Machine-learning estimates, not calculations

* diamond cubic Si in Fd-3m, interstitial Cu next to interstitial H: ML-predicted HSE06 hybrid DFT binding energy (positive if they attract) (Cu_i(+1) + H_i(+1) → Cu_i–H_i(+2)) -0.21 eV